Ba2TiAs2 (Ibam) was studied in ML-r2SCAN, where its resistivity at 300 K equals 137 μΩ cm. La5In2Sb (Pmm2) was studied in ML-r2SCAN, where its resistivity at 300 K equals 189 μΩ cm. Within ML-r2SCAN, Sm2NbSi4Ir (P4/mmm) is found to have a resistivity at 300 K of 53 μΩ cm. Within ML-r2SCAN, MnFe4Al3 (Im-3m) is found to have a resistivity at 300 K of 34.7 μΩ cm. TiNi3 (I4/mmm) was studied in ML-PBEsol, where its resistivity at 300 K equals 11.9 μΩ cm. Within ML-r2SCAN, Mg4IrIn (I422) is found to have a resistivity at 300 K of 21.7 μΩ cm. YCe3N4 (Pm-3m) was studied in ML-PBEsol, where its resistivity at 300 K equals 29.6 μΩ cm. Ca4ZnIn3 (Pmm2) was studied in ML-r2SCAN, where its resistivity at 300 K equals 40.9 μΩ cm. Y3Zn4Si2 (C2/m) was studied in ML-r2SCAN, where its resistivity at 300 K equals 38.5 μΩ cm. Within ML-r2SCAN, LaYGa4Co2Pt2 (Immm) is found to have a resistivity at 300 K of 45.9 μΩ cm. Within ML-PBEsol, Ta2Ga14Co42NiB9 (P4/mmm) is found to have a resistivity at 300 K of 53 μΩ cm. Within ML-r2SCAN, Ti2MnFeRh2Al2 (P-4m2) is found to have a resistivity at 300 K of 31.1 μΩ cm.